A fitted model's guesses for real and hypothetical materials (not first-principles results):

| crystal | symmetry | theory | result |
|---|---|---|---|
| AgGa3Sb2Se2 | P-4m2 | ML-DFT (r2SCAN) | electronic permittivity by r2SCAN 12 |
| TaSi2 on c-BN(110) | - | ML-DFT (r2SCAN) | interface energy 4.0 J/m² |